ML-r²SCAN gives α-PbBiVO5 a hole effective mass of 2.1 m0. ML-r²SCAN+rVV10 predicts that GaPSe2S2 in No. 1 has a hole effective mass of 0.9 m0. ML-r²SCAN+rVV10, averaged at 300 K predicts that HfCuPS in P3m1 has an average effective mass of holes of 0.5 m0. ML-r²SCAN+rVV10, averaged at 300 K predicts that Li2Si2Ag4PtSe9 in No. 154 has an average effective mass of holes of 1.2 m0. ML-r²SCAN+rVV10 gives AgInTeSe in No. 24 a hole effective mass of 0.5 m0. ML-r²SCAN+rVV10 gives Li2MnRu2W2O14 in P-1 a hole effective mass of 4 m0. ML-r²SCAN+rVV10 predicts that Ba21Sn3Bi12As4 in Pm has a hole effective mass of 1.2 m0. ML-r²SCAN predicts that Ag2ZnScF7 in No. 7 has a hole effective mass of 19 m0. ML-r²SCAN+rVV10 predicts that In2WO4 in C2 has a hole effective mass of 0.9 m0. ML-r²SCAN gives CuSeO4 in No. 62 a hole effective mass of 6 m0. ML-r²SCAN+rVV10 gives BaPtBr6 in No. 166 a hole effective mass of 1.7 m0. ML-r²SCAN+rVV10 predicts that CaZnHg2GeSe6 in No. 2 has a hole effective mass of 1.0 m0. ML-r²SCAN+U gives Ni4O5 in No. 63 a hole effective mass of 1.9 m0. ML-r²SCAN gives KNa4AlB2H14 in No. 4 a hole effective mass of 5 m0. ML-r²SCAN predicts that Ca2SO5 in C2 has a hole effective mass of 4 m0. ML-r²SCAN+rVV10 predicts that Rb3Ba6RhI2Br6 in No. 2 has a hole effective mass of 2.9 m0. ML-r²SCAN+rVV10 gives Li2PbBr6 in No. 14 a hole effective mass of 2.6 m0. ML-r²SCAN predicts that Fr2S2O7 in No. 2 has a hole effective mass of 23 m0. ML-r²SCAN+rVV10 predicts that Co(NH3)6(SeCN)Cl2 in C2/m has a hole effective mass of 10 m0. ML-r²SCAN gives Gd2ZrO5 in No. 14 a hole effective mass of 4 m0. ML-r²SCAN+rVV10 predicts that Ba5B4Se4S7 in Imm2 has a hole effective mass of 1.2 m0. ML-r²SCAN predicts that Ba6YbGd2Np3S18 in No. 2 has a hole effective mass of 4 m0. ML-r²SCAN, averaged at 300 K, over all directions predicts that Rb3BiSb2O6 in No. 164 has an average effective mass of holes of 0.5 m0. ML-r²SCAN+U gives Y7TiW7SiO32 in No. 1 a hole effective mass of 13 m0.